Machine-learning estimates, not calculations

Se on N's site next to interstitial Fe in wurtzite AlN in P63mc was studied in ML-HSE06 hybrid DFT, where its binding energy of the complex (neutral defects, energy cost of separating the pair) equals 0.47 eV.
Interstitial Li next to interstitial O in alpha-quartz SiO2 in P3221 was studied in ML-predicted HSE06 hybrid DFT (remark: shallow levels aren't counted), where its trap level E_t − E_v (+/0) equals 2.7 eV.